Rough figures, taken from calculations and perturbed at random

Compound, Space group, Case, Functional, Result
alpha-alumina, -, La–Ge defect pair (La_Al–Ge_Al), approximate HSE06, complex binding energy for Ge_Al• + La_Al× ⇌ (Ge_Al–La_Al)• (positive means attraction) 0.33 eV
Si, Fd-3m, "He migration by the interstitial mechanism, diamond-cubic, charge 0", approximate HSE06, 3D migration barrier 0.69 eV